# Properties predicted by machine learning for materials that may not exist

1. amorphous Ga74Ti26 oxynitride with 18% N: an ML model of a learned potential ρ_mass 4.43 g/cm^3
2. amorphous Sb32Ga11Ge10Se47: an ML model of a learned potential ρ_mass 5.21 g/cm^3
3. amorphous Ge44As44Ga12: an ML model of a learned potential ρ_mass 4.84 g/cm^3
4. amorphous S43Ge37Se20: an ML model of a learned potential ρ_mass 3.29 g/cm^3
5. amorphous Se51Ge31Sb14Si4: an ML model of a learned potential ρ_mass 4.67 g/cm^3
6. amorphous Te59As31Se10: an ML model of a learned potential ρ_mass 5.35 g/cm^3
7. amorphous Se63Si25Ga12: an ML model of a learned potential ρ_mass 3.49 g/cm^3
8. amorphous La2O3/Ta2O5-doped SiO2 (8.3 mol% La2O3 and 2.8 mol% Ta2O5): an ML model of a learned potential ρ_mass 3.04 g/cm^3
9. amorphous Y2O3/Al2O3-doped SiO2 (11.7 mol% Y2O3 and 11 mol% Al2O3): an ML model of a learned potential ρ_mass 2.86 g/cm^3
10. amorphous Si0.94Ti0.06OxNy (N/(N+O) = 0.11): an ML model of a learned potential ρ_mass 2.33 g/cm^3
11. amorphous La2O3-SiO2-TiO2 (32.5 mol% La2O3 and 4 mol% TiO2, balance SiO2): an ML model of a learned potential ρ_mass 4.55 g/cm^3
12. amorphous Si0.8Al0.12Ti0.08OxNy (N/(N+O) = 0.07): an ML model of a learned potential ρ_mass 2.34 g/cm^3